Estimates from a network trained on simulations (not simulated directly)

[ML-r²SCAN+rVV10] YNiSb (110) (F-43m) on top of SrN2O6 (100) (Pa-3) (remark: this method failed a lab check): interface separation energy = 1.41 J/m²
[ML-r²SCAN+rVV10] SnS2 (0001) (P-3m1) on top of BaTiO3 (210) (P4mm) (remark: this method failed a lab check): interface separation energy = 0.42 J/m²
[ML-r²SCAN+rVV10] CuAl2 (211) (I4/mcm) on top of ScSi (111) (Cmcm) (remark: this method failed a lab check): interface separation energy = 2.17 J/m²
[ML-r²SCAN+rVV10] WSe2 (0001) (P6_3/mmc) on top of SrAl4O7 (100) (C2/c) (remark: this method failed a lab check): interface separation energy = 0.32 J/m²
[ML-r²SCAN+rVV10] Re (10-11) (P6_3/mmc) on top of Sc2O3 (100) (Ia-3) (remark: this method failed a lab check): interface separation energy = 1.81 J/m²
[ML-r²SCAN+rVV10] P6/mmm VB2(10-11) on Pa-3 ZnSe2(100) (remark: this method failed a lab check): interface separation energy = 1.24 J/m²
[ML-r²SCAN+rVV10] Fm-3m Cu(100) on F-43m InSb(111)A (remark: this method failed a lab check): interface separation energy = 1.78 J/m²
[ML-r²SCAN+rVV10] In (101) (I4/mmm) on top of Ba2ZnAs2 (110) (Ibam), lattice match 2 (remark: this method failed a lab check): interface separation energy = 0.75 J/m²
[ML-r²SCAN+rVV10] Ta5B6 (010) (Cmmm) on top of Si2N2O (010) (Cmc2_1) (remark: this method failed a lab check): interface separation energy = 2.77 J/m²
[ML-r²SCAN+rVV10] TbZn (110) (Pm-3m) on top of SnO2 (100) (P4_2/mnm), lattice match 2 (remark: this method failed a lab check): interface separation energy = 3.59 J/m²
[ML-r²SCAN+rVV10] PdGa (100) (P2_13) on top of GaN (11-20) (P6_3mc) (remark: this method failed a lab check): interface separation energy = 1.77 J/m²
[ML-r²SCAN+rVV10] F-43m InAs(110) on R3c BiAlO3(11-20) (remark: this method failed a lab check): interface separation energy = 1.03 J/m²
[ML-r²SCAN+rVV10] ZrSiO4 (100) (I4_1/amd) on top of MgTe (10-10) (P6_3mc) (remark: this method failed a lab check): interface separation energy = 0.79 J/m²
[ML-r²SCAN+rVV10] Fddd TiSi2(111) on R-3m CuAlO2(11-20) (remark: this method failed a lab check): interface separation energy = 1.08 J/m²
[ML-r²SCAN+rVV10] Fm-3m TaC(100) on P63/mmc V2GaC(10-10) (remark: this method failed a lab check): interface separation energy = 1.65 J/m²
[ML-r²SCAN+rVV10] CdTe (110) (F-43m) on top of XeF2 (101) (I4/mmm), lattice match 2 (remark: this method failed a lab check): interface separation energy = 0.67 J/m²